At the ML-HSE06+SOC level, In0.0625Ga0.9375P0.75Sb0.25/Zn0.875Mg0.125Se on In0.6875Ga0.3125P(001) (remark: this method failed a lab check) shows a conduction band offset E$_{c}$(second layer) − E$_{c}$(first layer) of -0.10 eV.
According to ML-r2SCAN meta-GGA, the (130) surface of CaHf15Ge16 [Cm] has a workfunction of 4.03 eV.
At the ML-r2SCAN+rVV10 level, a-Pb$_{38}$Y$_{5.6}$Ti$_{3.3}$O$_{53.1}$ (remark: a learned potential made the glass) shows a formation energy E$_{f}$ of -1.73 eV/atom.
According to ML-r2SCAN+rVV10 with HSE06 band edges, a HfN (100) contact to arsenene monolayer (remark: this method failed a lab check) has a Φ$_{Bn}$ of 0.44 eV.
At the ML-r2SCAN meta-GGA level, Al$_{3}$Cr on top of Al$_{2}$O$_{3}$, with 7 O/nm² at the interface (remark: a learned potential made the glass) shows a rigid work of separation of 2.29 J/m^2.
At the ML-HSE06 hybrid DFT level, the (110) surface of Zn2Al4Si5O18 [Cccm] (from the bulk band edges) shows an ionization energy of 9.00 eV.
At the ML-r2SCAN+rVV10 level, amorphous Si50La35B15 oxide (remark: a learned potential made the glass) shows a formation energy E$_{f}$ of -3.23 eV/atom.
At the ML model of a dielectric-dependent hybrid+SOC level, the β-Al$_{0.75}$In$_{0.5}$Ga$_{0.75}$O$_{3}$–β-Al$_{0.25}$In$_{0.25}$Ga$_{1.5}$O$_{3}$ heterointerface on β-In$_{0.25}$Ga$_{1.75}$O$_{3}$(001) (remark: this method failed a lab check) shows a valence band offset E$_{v}$(first layer) − E$_{v}$(second layer) of 0.02 eV.
According to ML-r2SCAN, quasi-harmonic to first order, MgHf$_{4}$Nb$_{6}$Pb$_{4}$C$_{8}$ [#10] has a r2SCAN-calculated average linear thermal expansivity at T = 300 K of 7.4 ppm/°C.
At the ML-HSE06 hybrid DFT level, the (10-1) surface of SnC2S4 [C2/c] (from the bulk band edges) shows an ionization energy of 6.04 eV.
At the ML-r2SCAN meta-GGA level, MoCo$_{6}$P$_{4}$ [#187] shows a shear modulus of elasticity of 115 GPa.
At the ML-r2SCAN with HSE06 band edges level, the MgIr$_{2}$/AlGaN$_{2}$ (10$\bar{1}$0) metal-semiconductor junction (remark: this method failed a lab check) shows a Φ$_{Bn}$ of 2.38 eV.